# ML estimates for materials that may not exist (not calculations)

Calculations on a Ge-for-Se substitution in As2SeS2 [P2_1/c] with ML-HSE06 hybrid DFT (remark: further charges may be stable) yield a transition level above valence band (0/-1) of 1.21 eV.

Calculations on an O-for-F substitution in AgBi4F13 [I-4] (optimal growth conditions for forming the defect) with ML-r2SCAN with HSE06 band edges (remark: further charges may be stable) yield a formation energy with Fermi level in mid gap of 0.20 eV.

With ML-RPBE, we obtain for the (0001) Ti3B2S2 surface [P-3m1] an adsorption energy of N by RPBE of -1.10 eV.

Calculations on a neutral vacant Ho site in Na4Ho3BiTe8 [R-3m] (Ho-rich) with ML-r2SCAN+rVV10 yield a defect formation energy of 7.09 eV.